Properties predicted by machine learning for materials that may not exist (not first-principles results):

AuAlS2 in Ibam, no. 72 by ML-DFT (r2SCAN) => ε_elec from r2SCAN 6.04